Machine-learning estimates, not calculations

wurtzite BeO (P63mc), substitutional As on the O site in the first coordination shell of Li substituting for Be / ML-predicted HSE06 / complex binding energy, As_O(+3) + Li_Be(+1) → As_O–Li_Be(+4) 3.46 eV
3C-SiC, nearest-neighbour pair of a vacancy left by a missing Si atom and Ga on the Si sublattice / surrogate HSE06 / energy lowering upon pairing, Ga_Si(0) + v_Si(0) → Ga_Si–v_Si(0) 0.41 eV
α-quartz SiO2, nearest-neighbour configuration of Ca occupying one Si site and the Ga_O substitutional defect / ML-estimated HSE06 / binding energy associated with Ca_Si(0) + Ga_O(+2) → Ca_Si–Ga_O(+2) 7.17 eV
zinc-blende ZnS (F-43m), titanium atom occupying a zinc site next to an oxygen atom at an interstitial site / ML-HSE06 / complex binding energy for total charge -1 1.36 eV